Surrogate-model predictions

cubic Laves phase PrPt2(111)/oP10-CrB4(001)
functional: surrogate r2SCAN+rVV10
ideal work of separation: 3.7 J m-2

trigonal TiSe2(0001)/rhombohedral RbTmO2(0001)
functional: surrogate r2SCAN+rVV10
remark: this method failed a lab check: work of separation
ideal work of separation: 0.4 J m-2

Pb(001) on top of ZnO(11−20) (wurtzite type)
functional: surrogate r2SCAN+rVV10
remark: this method failed a lab check: a work of adhesion's change between two substrates
ideal work of separation: 0.6 J m-2

P-3m1 BaMg2Sb2(10-11) on P-421m AgYTe2(100)
functional: surrogate r2SCAN+rVV10
ideal work of separation: 0.3 J m-2

C49 ZrSi2(010)/cubic Yb(100)
functional: surrogate r2SCAN+rVV10
ideal work of separation: 2.8 J m-2

cubic AlSb(100)/triclinic Fe3Al2Si3(001)
functional: surrogate r2SCAN+rVV10
ideal work of separation: 2.6 J m-2

tetragonal ZrS(001)/cubic ZrMo2(100)
functional: surrogate r2SCAN+rVV10
ideal work of separation: 2.1 J m-2

tetragonal Hf2Si(211)/fcc Pd(100)
functional: surrogate r2SCAN+rVV10
ideal work of separation: 5.2 J m-2

Cmcm ZrSi2(010) on Fm-3m Al(110)
functional: surrogate r2SCAN+rVV10
ideal work of separation: 2.3 J m-2

hexagonal Sc5Si3(10-10)/cubic Yb(100)
functional: surrogate r2SCAN+rVV10
ideal work of separation: 2.1 J m-2

Fm-3m VN(100) on Pnma LaYO3(100)
functional: surrogate r2SCAN+rVV10
remark: this method failed a lab check: work of separation
ideal work of separation: 1.4 J m-2

Im-3m Fe(110) on Pn-3m SiC2N4(110)
functional: surrogate r2SCAN+rVV10
remark: this method failed a lab check: work of separation
ideal work of separation: 0.7 J m-2

orthorhombic LaYO3(001)/tetragonal CuGaSe2(101)
functional: surrogate r2SCAN+rVV10
ideal work of separation: 1.3 J m-2

Ru(0001) on Y-ended YB2(0001) (aluminium diboride structure)
functional: surrogate r2SCAN+rVV10
remark: this method has passed no lab check, and failed one on pairs that react
ideal work of separation: 3.8 J m-2

Cu(001) on top of Nb2C(01−11) (anti-CdI2 type)
functional: surrogate r2SCAN+rVV10
remark: this method has passed no lab check, and failed one on pairs that react
ideal work of separation: 3.3 J m-2

Re(0001) on top of ZrO2(111) (baddeleyite structure)
functional: surrogate r2SCAN+rVV10
remark: this method failed a lab check: a work of adhesion's change between two substrates
ideal work of separation: 1.6 J m-2